These notes report only estimates from a machine-learned model of what the named methods would give, not calculations or measurements. Some random noise has been added.

Our estimated r2SCAN+rVV10 estimate of the film-substrate work of separation (including relaxation, with the impurity remaining on the surface where it is more stable) for AgMg(110)/ZrO2(111) (baddeleyite structure) with O at a coverage of 2/3 ML between film and substrate (remark: this method failed a lab check: a work of adhesion's change between two substrates) is 1.7 J/m2.
Within estimated HSE06, the defect-defect binding energy for HfSiO4 with the Ru-on-Hf substitution sitting right next to the Au_i defect (remark: all defects neutral) comes to 2.0 eV.
Estimated r2SCAN segregation energy per dopant atom for an interstitial Sc atom at the interface that Si(001) forms with amorphous Si0.9Ge0.1O2 (remark: an idealized interface; a learned potential made the glass): -3.1 eV.
For a system consisting of one Ag atom in place of a host Si atom and a single H atom replacing Si in adjacent positions in the SiGe lattice, the estimated HSE06 pair stabilization energy (energy saved by combining two neutral defects into a neutral complex) is about 1.3 eV.
For the 1NN complex of N substituting for F with Sr on the Ca sublattice in fluorite CaF2, the binding energy (cost of moving the two defects far apart, all species neutral) at the estimated HSE06 level of theory is 0.4 eV.
Within the estimated HSE06 approximation, the capture energy (drop in energy on adding one neutral interstitial to the neutral cluster) for the defect in Si (Fd-3m) made by adding an interstitial Na atom to a monovacancy with two N substituted in its first shell takes the value 3.4 eV.
The estimated r2SCAN number for the segregation energy (energy change on moving the dopant from inside the semiconductor to its most stable interface site) of Be on a host lattice site at the interface of Sc3RuC4 (relaxed from COD 4302610) on Si(110) (remark: an idealized interface) is about -1.5 eV.
